Approximate values from a learned model for real and hypothetical materials

Crystal  Symmetry  Method  Enthalpy of formation [eV per atom]
InRuO₃  R3c  ML-r²SCAN  -1.30